Surrogate-model predictions

[surrogate HSE06] α-Al2O3, interstitial Ni atom and Cu substituting for Al side by side (remark: shallow levels aren't counted): ε(+1/0) referenced to the valence band edge = 2.71 eV